Estimates, from a fitted model

For each compound: ML-estimated Debye temperature [K]; ML-estimated enthalpy of formation from the elements [eV/atom]; ML-estimated highest zone-centre phonon frequency [cm⁻¹]; ML-estimated volume per atom [Å³/atom]; ML-estimated thermal conductivity [W/(m K)]
RbTeSn 144 -0.71 160 40.0 2.85
MgVZnO₄ 548 -2.5 760 10.73 3.19
Ca2Pd2Al 275 -0.76 300 21.8 29.1
YbPt4Mg12 256 -0.56 310 19.94 30.3
CeMn₃V₃.₆P₀.₄O₁₂ 514 -2.6 780 10.89 2.77
Yb₃ClO₄ 318 -3.5 570 15.13 4.02
chromium selenide bromide (CrSeBr) 213 -0.9 290 23.5 3.70
Mn₂GeC 457 -0.14 640 11.32 13.9